Calculated results with some random noise added

alpha-Al2O3 in R-3c, Cl on O's site next to a vacancy of O; approximate HSE06 (remark: the host may rearrange around Cl_O–v_O(-1)); transition level for 0/-1 relative to the VBM 7.11 eV